Surrogate-model predictions

Na(110) on BaO(110) (rock salt structure) / estimated r²SCAN+rVV10 (remark: this method failed a lab check: a work of adhesion's change between two substrates) / interfacial work of separation 0.6 J/m2
hexagonal Ho(10-10)/rhombohedral PtTe(0001) / estimated r²SCAN+rVV10 / interfacial work of separation 2.3 J/m2
Pm-3m YPt3(100) on P213 PtAl(110) / estimated r²SCAN+rVV10 / interfacial work of separation 3.9 J/m2
C2/c SnNb2O6(100) on Fm-3m PrN(100) / estimated r²SCAN+rVV10 / interfacial work of separation 0.7 J/m2
Cmcm Hf3AlN(010) on Pnma MoGe2(100) / estimated r²SCAN+rVV10 / interfacial work of separation 4.4 J/m2
Cmcm Pd3Te2(010) on Fd-3m ZrW2(111) / estimated r²SCAN+rVV10 / interfacial work of separation 3.7 J/m2
tetragonal NbTe4(100)/orthorhombic V3B4(110) / estimated r²SCAN+rVV10 / interfacial work of separation 1.3 J/m2
Rh(111) on TeO2(101) (paratellurite structure) / estimated r²SCAN+rVV10 (remark: this method failed a lab check: a work of adhesion's change between two substrates) / interfacial work of separation 1.2 J/m2
tetragonal Zr2Si(101)/trigonal BaMg2P2(10-11) / estimated r²SCAN+rVV10 (remark: this method failed a lab check: work of separation) / interfacial work of separation 1.5 J/m2
I4/mcm KN3(100) on I41/amd CaCrO4(100) / estimated r²SCAN+rVV10 / interfacial work of separation 0.7 J/m2
cubic Cu3NbSe4(110)/cubic BaSe(100) / estimated r²SCAN+rVV10 / interfacial work of separation 0.6 J/m2
orthorhombic CoAsS(010)/orthorhombic Sb2Se3(100) / estimated r²SCAN+rVV10 / interfacial work of separation 0.5 J/m2
orthorhombic Ru2Si(001)/cubic YbHg(100) / estimated r²SCAN+rVV10 / interfacial work of separation 2.8 J/m2
α-Al(100)/tetragonal Sn(100) / estimated r²SCAN+rVV10 / interfacial work of separation 1.3 J/m2
orthorhombic AuSn4(001)/orthorhombic Ag2SO4(111) / estimated r²SCAN+rVV10 (remark: this method failed a lab check: work of separation) / interfacial work of separation 0.8 J/m2
P-62m Pd2Si(10-10) on R-3m Bi(01-12) / estimated r²SCAN+rVV10 / interfacial work of separation 1.6 J/m2
cubic TiW(100) [bcc (100)]/post-perovskite CaPtO3(001) / estimated r²SCAN+rVV10 (remark: this method failed a lab check: work of separation) / interfacial work of separation 5 J/m2
body-centered cubic Li(110)/monoclinic Nb2Se(001) / estimated r²SCAN+rVV10 / interfacial work of separation 1.3 J/m2
tetragonal K2HgO2(001)/orthorhombic MoO3(100) / estimated r²SCAN+rVV10 / interfacial work of separation 0.5 J/m2
cubic NiAl(110)/cubic YZn(110) / estimated r²SCAN+rVV10 / interfacial work of separation 2.8 J/m2
rhombohedral CdCN2(01-12)/orthorhombic Ca2SiO4(100) / estimated r²SCAN+rVV10 / interfacial work of separation 1 J/m2
tetragonal Ir3Si(110)/hexagonal YB2(11-20) / estimated r²SCAN+rVV10 / interfacial work of separation 5.4 J/m2
Pca21 ZrO2(100) on I41/a CaZnF4(001) / estimated r²SCAN+rVV10 / interfacial work of separation 2.1 J/m2
rhombohedral BaGeF6(11-20)/MoSi2-type OsAl2(001) / estimated r²SCAN+rVV10 / interfacial work of separation 0.6 J/m2